ML estimates for real and hypothetical materials (not calculations)

monolayer SnSe on Co(10-10); ML-r2SCAN+rVV10; unrelaxed work of separation W_sep: 2.59 J/m2
rutile-structured SiO2(110)/CoAl(110) interface; ML-r2SCAN+rVV10 (remark: this method failed a lab check); ideal work of separation: 1.11 J/m2
monolayer MoSe2 on Fe(100); ML-r2SCAN+rVV10 with HSE06 band edges (remark: this method failed a lab check); φ_Bn: 0.53 eV
Mo3Sn on amorphous HfO2; ML-r²SCAN (remark: a learned potential made the glass; this method failed a lab check); Φ_m,eff: 4.08 eV
CsGeSe3 (P-31m), Se migration by the vacancy mechanism, charge: -2, path: the easiest; ML-r2SCAN+rVV10 on a learned potential's paths; migration energy: 0.74 eV
Li2PtSb (F-43m, no. 216); ML-HSE06; predicted band-gap energy: 0.00 eV
WPdAu (P4/nmm, no. 129); ML-r²SCAN; ω_p: 5.67 eV
CaDy4Al5 (P4/mmm, no. 123); ML-r²SCAN; bulk modulus B: 60 GPa
AuCu3 (I4/mmm), (114) surface; ML-r²SCAN; specific surface energy: 1.39 J/m2
ScCu2Ga on InGaP2(001); ML-r²SCAN; interface energy per unit area: -0.22 J/m2
amorphous Hf0.97Ti0.03O2; ML-r²SCAN (remark: a learned potential made the glass); dielectric constant κ (static): 19.5
sillenite Bi25FeO40 (P23, no. 195), N dopant on an O site; ML-HSE06 (remark: further charges may be stable); (+/0) defect level above the top of the valence band: 0.63 eV
Ga0.4375In0.5625As/InAs, strained to GaSb (001); ML-HSE06 + spin-orbit coupling (remark: this method failed a lab check); conduction band offset of InAs with respect to In0.5625Ga0.4375As: -0.06 eV
Nd6Be7Ni2Os3 (Pmmm), (101) surface; ML-r²SCAN; WF: 2.87 eV
P63/mmc Cd(0001) on Cmc21 Si2N2O(010), fit 2; ML-r2SCAN+rVV10 with HSE06 band edges (remark: this method failed a lab check); φ_Bn: 4.22 eV
amorphous Ta0.8B0.2O2.3 on SiGe3; ML-r2SCAN with hybrid band edges (remark: a learned potential made the glass; this method failed a lab check); electron tunneling barrier: 1.24 eV
bilayer Cd(OH)2; ML-r2SCAN+rVV10 (remark: this method failed a lab check); W_sep: 0.549 J/m2
Nb6SiSb (F4132); ML-PBEsol; modulus of rigidity: 80 GPa
Hf6Sc9N6O4 (C2/m, no. 12), (110) slab; ML-r²SCAN; specific surface energy: 1.80 J/m2
CdSeS3 (Pnma); ML-r²SCAN; bulk modulus B: 30.3 GPa
FeZr4Hg3 (Cm, no. 8); ML-r²SCAN; formation energy: -0.14 eV atom⁻¹
Mg14CoVO16 (Pmmm, no. 47); ML-HSE06; predicted band-gap energy: 2.67 eV
HfZr4O (C2/c, no. 15); ML-r²SCAN; predicted band-gap energy: 0.00 eV
ordered Ba0.5Sr0.5As (P-6m2, no. 187); ML-HSE06; clamped-ion dielectric permittivity ε(∞): 6.98
Zr6AuC4 (Cmcm, no. 63), Au–C exchange defect, charge: 0; ML-r²SCAN; E_f (close antisite pair): 3.10 eV
MgTe0.625S0.375/InSb0.5625P0.4375, strained to InAs (001); ML-HSE06 + spin-orbit coupling (remark: this method failed a lab check); conduction band offset of InP0.4375Sb0.5625 with respect to MgS0.375Te0.625: -1.06 eV
Zr8Ru2C5 (P-3m1, no. 164), (01-12) slab; ML-r²SCAN; WF: 3.55 eV
ordered ZnGe0.5Si0.5Sb2 (I-4, no. 82), T/K = 300; ML-r²SCAN; lattice contribution to thermal conductivity in the isotopically pure limit: 18.3 W/m·K
Au(001) on YVO4(100) (zircon structure); ML-r2SCAN+rVV10 with HSE06 band edges; φ_Bn: 0.66 eV
CaAg3In2 (P63/mmc); ML-r²SCAN (remark: without LO-TO splitting); top zone-centre optical mode: 177 cm-1
Ga2O3 (Pccn, no. 56), Mg dopant on a Ga site, at the allowed chemical potentials that minimize its formation energy; ML-r2SCAN with HSE06 band edges (remark: further charges may be stable); ΔH_f (E_F = E_VBM + E_g/2): 1.11 eV
amorphous Si47Zr30B23 oxide; ML-r2SCAN with HSE06's shift (remark: a learned potential made the glass; this method failed a lab check); predicted Tauc bandgap E_g: 5.79 eV